Estimated by a model fitted to DFT

Compound & Theory & Remark & Interfacial work of separation [J/m²] \\
\hline
Ta (110)/ZrS2 (0001) junction & ML-predicted r2SCAN+rVV10 & this method failed a lab check: work of separation & 2.28 \\
PdGe (011)/CaGe2O5 (10-1) junction & ML-predicted r2SCAN+rVV10 & this method failed a lab check: work of separation & 1.19 \\
Sc (0001) in contact with rhombohedral perovskite-type LaAlO3 (10−10) & ML-predicted r2SCAN+rVV10 & this method failed a lab check: a work of adhesion's change between two substrates & 2.59 \\
RuAl (110) in contact with MnP-type NiSi (011) & ML-predicted r2SCAN+rVV10 & this method has passed no lab check, and failed one on pairs that react & 3.61 \\
Sr (111) in contact with FeSi-type RhSi (001) & ML-predicted r2SCAN+rVV10 & this method has passed no lab check, and failed one on pairs that react & 1.97 \\
MgBr2 (0001)/MgSb2O6 (001) junction & ML-predicted r2SCAN+rVV10 & - & 0.26 \\
PdCu3 (111)/YMg (100) junction & ML-predicted r2SCAN+rVV10 & - & 3.04 \\
Mg (10-10)/Zr2Se (010) junction & ML-predicted r2SCAN+rVV10 & - & 1.69 \\